A fitted model's guesses for real and hypothetical materials (not first-principles results):

Crystal, Functional, Remark, E-modulus [GPa]
amorphous Ni36Nb33Bi31 oxide, ML-r2SCAN+rVV10, a learned potential made the glass, 70
amorphous Ge55B32Ni13 oxide, ML-r2SCAN+rVV10, a learned potential made the glass, 42.4
amorphous Ta36Ti30Ge27Nb7 oxide, ML-r2SCAN+rVV10, a learned potential made the glass, 83
"a-In–Si–P (23 at.% In, 13 at.% Si and 64 at.% P)", ML-r2SCAN+rVV10, a learned potential made the glass, 59
"a-B-Si-Y-O-N (cation ratio B:Si:Y = 63:27:10, N/(N+O) = 0.41)", ML-r2SCAN+rVV10, a learned potential made the glass, 86
"a-B–C (4 at.% B and 96 at.% C, 3.050 g/cc)", ML-r2SCAN+rVV10, a learned potential made the glass, 671
"a-Si-B-Zr-O-N (cation ratio Si:B:Zr = 69:24:7, N/(N+O) = 0.59)", ML-r2SCAN+rVV10, a learned potential made the glass, 152
a-BaZrLaOx (Ba:Zr:La = 71:24:5), ML-r2SCAN+rVV10, a learned potential made the glass, 48.8
"a-SiBN (atomic ratio Si:B:N = 23:49:28, 2.443 g/cc)", ML-r2SCAN+rVV10, a learned potential made the glass, 196
a-AlSiMgOx (Al:Si:Mg = 61:20:19), ML-r2SCAN+rVV10, a learned potential made the glass, 125
a-LaNbOx (La:Nb = 62:38), ML-r2SCAN+rVV10, a learned potential made the glass, 78
amorphous Ge65Ga29Sn6 oxide, ML-r2SCAN+rVV10, a learned potential made the glass, 63
a-BaBiSiOx (Ba:Bi:Si = 49:27:24), ML-r2SCAN+rVV10, a learned potential made the glass, 40.8
amorphous Zn42Sn36Al22 oxide, ML-r2SCAN+rVV10, a learned potential made the glass, 121
a-ZnSiWSnOx (Zn:Si:W:Sn = 41:31:15:13), ML-r2SCAN+rVV10, a learned potential made the glass, 72
amorphous Fe49B39Na12 oxide, ML-r2SCAN+rVV10, a learned potential made the glass, 62